Task: estimate the ML-r²SCAN result for Ba24Cr7WO48 (Cm) (at 300 K).
Answer: ω at 90% κ_ph accumulation 154 cm⁻¹

Q: What does ML-r²SCAN+rVV10 give for RbSe3 (P3121) (at 300 K)?
A: The ω at 90% κ_ph accumulation is 64.2 cm⁻¹.

Task: estimate the ML-r²SCAN result for ScY₃O₆ (P2₁/m) (calculated at 300 K).
Answer: ω at 90% κ_ph accumulation 216 cm⁻¹

Task: estimate the ML-r²SCAN result for YScInGaN₄ (C2/c) (calculated at 300 K).
Answer: ω at 90% κ_ph accumulation 204 cm⁻¹

Q: What does ML-r²SCAN give for CaFe2O4-type BaGd₂O₄ (calculated at 300 K)?
A: The ω at 90% κ_ph accumulation is 135 cm⁻¹.

Q: What does ML-r²SCAN give for bismuth indate (BiInO₃) (R3c) (calculated at 300 K)?
A: The ω at 90% κ_ph accumulation is 133 cm⁻¹.

Task: estimate the ML-r²SCAN+rVV10 result for K₄BiSbBr₁₂ (I4₁/amd) (calculated at 300 K).
Answer: ω at 90% κ_ph accumulation 84 cm⁻¹

Q: What does ML-r²SCAN give for Cu2CdGeTe2S2 (Pmn21) (at 300 K)?
A: The ω at 90% κ_ph accumulation is 58.7 cm⁻¹.